bismuth fluoride (space group R-3c), (01-12) slab, from the bulk band edges by ML-r²SCAN → ionization potential 7.48 eV
cesium uranium selenide Cs5USe5 (space group C2/m), (10-1) slab, from the bulk band edges by ML-HSE06 → ionization potential 3.64 eV
AgAlS2 (space group I-42d), (102) surface, from the bulk band edges by ML-r²SCAN → ionization potential 6.41 eV
YAsS3 (space group Pnma), (100) slab, from the bulk band edges by ML-r²SCAN → ionization potential 5.71 eV
La2V2O7 (space group P-1), (010) surface, from the bulk band edges by ML-HSE06 → ionization potential 4.86 eV
SrCuSeF (space group P4/nmm), (100) surface, from the bulk band edges by ML-r²SCAN → ionization potential 3.51 eV
thulium yttrium oxide TmYO3 (space group C2), (001) slab, from the bulk band edges by ML-HSE06 (remark: 4f levels left out) → ionization potential 5.77 eV
cesium yttrium fluoride CsYF4 (space group Cmcm), (112) slab, from the bulk band edges by ML-r²SCAN → ionization potential 8.43 eV
titanium tantalum oxide TiTa2O7 (space group Cm), (010) slab, from the bulk band edges by ML-r²SCAN → ionization potential 7.50 eV
NaCdGeAs2 (space group P-1), (1-22) slab, from the bulk band edges by ML-r²SCAN → ionization potential 4.35 eV
N2SeS2O2 (space group C2/c), (100) surface, from the bulk band edges by ML-r²SCAN → ionization potential 6.13 eV
lead zirconium oxide (space group P4mm), (113) slab, from the bulk band edges by ML-HSE06 → ionization potential 5.69 eV
silver cadmium indium antimonide AgCd2InSb4 (space group Pc), (010) slab, from the bulk band edges by ML-HSE06 → ionization potential 4.66 eV
RhEu2(CN2)I3 (space group Fd-3m), (100) surface, from the bulk band edges by ML-r²SCAN → ionization potential 3.97 eV
silver copper vanadium oxide AgCuVO4 (space group Pbca), (010) slab, from the bulk band edges by ML-HSE06 → ionization potential 7.43 eV
magnesium antimonide MgSb2 (space group P2_1/c), (101) slab, from the bulk band edges by ML-HSE06 → ionization potential 4.75 eV